Estimated by a model fitted to DFT

1. monoclinic HfO2 (space group P21/c), B on Hf's site next to Si on Hf's site: ML-predicted HSE06 (remark: shallow levels aren't counted) transition level above valence band (+3/+2) 0.09 eV
2. 4H-SiC, vacancy-assisted diffusion of substitutional Cd on C sites, net charge -4: ML-estimated r2SCAN migration barrier 4.2 eV
3. monoclinic ZrO2 (space group P21/c), Hf-for-Zr substitution neighboring a Fe-for-Zr substitution: ML-HSE06 binding energy (positive if they attract) (Fermi level at the conduction band's bottom) 0.02 eV